Surrogate-model predictions for known or invented materials (not first-principles results):

ML-r²SCAN+rVV10 and HSE06 gives Mg3MnS4 in #25 a high-frequency dielectric constant of 4.09.